Note: every value here is a machine-learned estimate of the named method's result; none was calculated or measured. Some random noise has been added.

Property: relaxed work of separation (impurity left on the energetically preferred surface); system: an overlayer of RuAl(110) on α-MoB-type MoB(112) with carbon at 3.9 atoms per nm² at the buried interface (remark: this method has passed no lab check, and failed one on pairs that react); estimated r2SCAN+rVV10 value: 4.18 J/m².
Estimated r2SCAN+rVV10 relaxed work of separation (cost per unit area of detaching the film, with the impurity on the more favourable face) for the Al3Sc(111)-on-Ti-terminated aluminium diboride-type TiB2(0001) interface carrying boron at an areal density of 11.7 nm^-2 (remark: this method has passed no lab check, and failed one on pairs that react): about 3.54 J/m².
We consider a pair made of an In substitutional on Ge and Cr at an interstitial site (In$_{Ge}$–Cr$_{i}$) in tetragonal germanium dioxide, for which the estimated HSE06 binding energy (neutral pair from neutral constituents, positive means attraction) is 3.5 eV.
The pair binding energy (neutral defects, positive = bound) for an interstitial Zr atom paired with a Ru-for-Ge substitution in zinc-blende SiGe (an ordered alloy), according to estimated HSE06, is 2.0 eV.
Estimated r2SCAN | tellurium on the Si sublattice at the interface of Si(111) with an overlayer of LaB6 (remark: an idealized interface) | best-site segregation energy | -1.69 eV
For interstitial Cl next to interstitial Pd in diamond cubic Si (Fd-3m), the binding energy (positive if they attract) (between neutral defects) at the estimated HSE06 level of theory is 0.88 eV.
Result for a dopant-vacancy complex of composition Se3SnV in diamond-cubic germanium (remark: all defects neutral), estimated HSE06 level, cumulative binding energy: 6.73 eV.
Note on a vanadium substitutional on Ge neighboring a Re substitutional on Ge in zinc blende SiGe (ordered alloy structure): pair binding energy for neutral pair from neutral constituents (> 0 is attractive) with estimated HSE06 is about 1.2 eV.
We report the estimated r2SCAN bulk-to-interface transfer energy (dopant energy at the best interface site minus that in the semiconductor) for the a-Ta0.8Zr0.2O2.4/SiGe3(001) heterointerface hosting substitutional zinc on the Si site (remark: an idealized interface; a learned potential made the glass) as -0.57 eV.
Q: What is the estimated HSE06 pair binding energy (neutral pair from neutral constituents, > 0 is attractive) for the Li interstitial complexed with a Ge-site vacancy (Li(i)–V(Ge)) in zinc blende SiGe (alloy in an ordered configuration)? A: 1.2 eV.
Going by estimated HSE06, the binding energy (positive if they attract) (between neutral defects) for N on As's site next to interstitial O in cubic BAs (F-43m) should be 1.3 eV.
For a system consisting of arsenic occupying one Mo site immediately neighbouring one hydrogen atom adsorbed on the sheet in single-layer MoTe2, the estimated HSE06 pairing energy (isolated neutral defects minus neutral pair, positive if bound) is about 1.39 eV.
With estimated HSE06, the binding energy (positive if they attract) (between neutral defects) for the vacancy–tungsten complex (V$_\text{O}$–W$_\text{Hf}$) in monoclinic hafnia is about 2.3 eV.
Next is C on Ca's site next to Ru on Ca's site in CaF2 (Fm-3m), where estimated HSE06 puts the association energy (neutral pair from neutral constituents, energy released on pairing) at about 1.00 eV.
